Estimates for ideal, clean interfaces

formula & method & remark & work of separation [J/m²] \\
\hline
Im-3m Nb(100) on Pbam Y4C5(010) & ML-r2SCAN+rVV10 & - & 3.9 \\
rhombohedral PdCoO$_2$(01$\bar{1}$2)/half-Heusler NbFeSb(110) interface & ML-r2SCAN+rVV10 & this method failed a lab check: work of separation & 2.88 \\
Cmcm Ta3N5(001) on I4/mcm Ba3SiO5(110) & ML-r2SCAN+rVV10 & - & 2.21 \\
Cmcm TiSi2(010) on Pnma HfSi(210) & ML-r2SCAN+rVV10 & - & 3.13 \\
CsCl-type PrHg(110)/hexagonal NbSi$_2$(0001) interface & ML-r2SCAN+rVV10 & - & 2.38 \\
Fd-3m Bi2Ir2O7(111) on P-31m InSiTe3(0001) & ML-r2SCAN+rVV10 & this method failed a lab check: work of separation & 0.67 \\
Fm-3m PtIn2(111) on P-62m TaN(10-10) & ML-r2SCAN+rVV10 & - & 2.4 \\
zinc-blende AlSb(110)/orthorhombic Rb$_2$S$_3$(100) interface & ML-r2SCAN+rVV10 & - & 0.78 \\
rhombohedral MoB$_2$(10$\bar{1}$4)/cubic Ca(100) interface & ML-r2SCAN+rVV10 & - & 2.31 \\
hexagonal PdTe(10$\bar{1}$0)/C15 NdMg$_2$(100) interface & ML-r2SCAN+rVV10 & - & 2.33 \\
P4/mmm CoPt(001) on R-3 CaSnO3(10-14) & ML-r2SCAN+rVV10 & this method failed a lab check: work of separation & 1.99 \\
Fd-3m YNi2(111) on P63/mmc ZrNi3(10-10) & ML-r2SCAN+rVV10 & - & 3.79 \\